Neural-network predictions (not first-principles results).

1. Cd(0001) on ThO2(111) (fluorite structure): ML-r²SCAN+rVV10 with HSE06 band edges φBn 2.37 eV
2. Zr₇I₆Br₈ (space group R3, rhombohedral), temperature: 300: ML-r²SCAN+rVV10 r2SCAN-BTE orientationally averaged lattice thermal conductivity at 300 K in the isotopically pure limit 5.2 W/m·K